| crystal | symmetry | theory | electron band mass [mₑ] |
|---|---|---|---|
| La4Mo4O11 | No. 55 | ML-r2SCAN+U | 3.6 |
| K2Mg(H2P2O7)2·4H2O | No. 11 | ML-r2SCAN+rVV10 | 0.53 |
| KSnBr2F | No. 11 | ML-DFT (r2SCAN) | 0.65 |
| BGaTe3 | No. 14 | ML-r2SCAN+rVV10 | 0.65 |
| BaGa2Ti2O8 | No. 14 | ML-DFT (r2SCAN) | 5.9 |
| Na14Sr2HfMn7S18 | No. 15 | ML-r2SCAN+rVV10 | 3.7 |
| Mn2PbO6 | No. 162 | ML-r2SCAN+U+rVV10 | 0.52 |
| KCaPO4 | P21/m | ML-DFT (r2SCAN) | 0.53 |
| Na2Sr(O2)2 | No. 122 | ML-DFT (r2SCAN) | 1.09 |
| InGaGe2S5 | No. 36 | ML-r2SCAN+rVV10 | 0.50 |
| Sr2MgTeO6 | Fm-3m | ML-DFT (r2SCAN) | 0.41 |
| Rb2Al2Se7 | C2/c | ML-r2SCAN+rVV10 | 0.88 |
| Na2PbUF8 | No. 47 | ML-r2SCAN+U | 22.1 |
| BaCuMo2O8 | No. 119 | ML-DFT (r2SCAN) | 12.9 |
| KAuSe | No. 63 | ML-r2SCAN+rVV10, without spin-orbit coupling, over all directions | 0.41 |
| Hf3H16As2S2O8 | No. 15 | ML-r2SCAN+rVV10 | 3.5 |
| Ta3CrCo2BiO13 | No. 1 | ML-r2SCAN+U | 3.1 |
| NaLiSn2Se3 | No. 1 | ML-DFT (r2SCAN) | 0.36 |
| ZnTaMo3O8 | No. 4 | ML-r2SCAN+U | 4.6 |
| ScMoN3 | No. 15 | ML-r2SCAN+rVV10, without spin-orbit coupling, over all directions | 1.48 |
| MgCdRuO4 | Cc | ML-DFT (r2SCAN) | 4.3 |
| Mg6ZnMnO8 | No. 123 | ML-r2SCAN+U | 0.34 |
| K3AtBr2 | Cc | ML-r2SCAN+rVV10 | 0.36 |
| C18H14BrSb | No. 1 | ML-r2SCAN+rVV10 | 4.5 |
| Tl2PbSnCl6 | No. 9 | ML-r2SCAN+U+rVV10 | 0.88 |
| Li2ScCuP2O9 | No. 2 | ML-r2SCAN+U | 7.3 |
| Tl2HfN2 | No. 2 | ML-r2SCAN+rVV10 | 0.41 |
| CuCeSe2 | No. 62 | ML-r2SCAN+rVV10 | 7.0 |
| Rb7TlGe8F24 | No. 173 | ML-r2SCAN+rVV10 | 2.08 |
| CsAgUTe3 | No. 63 | ML-r2SCAN+rVV10 | 3.5 |
| Li2BON | No. 59 | ML-HSE06 with spin-orbit coupling where it matters, over all directions | 0.64 |
| Rb2AgAsS4 | No. 2 | ML-r2SCAN+rVV10 | 0.88 |